Formula; Symmetry; Theory; Estimated bandgap [eV]
Bi3O7P; P21; ML-HSE06; 3.8
Ca12MoTe16Zn3; Cmc21; ML-r2SCAN+rVV10; 0.5